K3CuP2S7 (space group P21/c), K on S's site by ML-DFT-HSE06 (remark: further charges may be stable) → trap level E_t − E_v (0/1-) 2.01 eV
hexagonal Ni12La2As7(12-31) surface (space group P-6) by ML-BEEF-vdW, on RPBE's structures → E_ads of CO (BEEF-vdW) -1.61 eV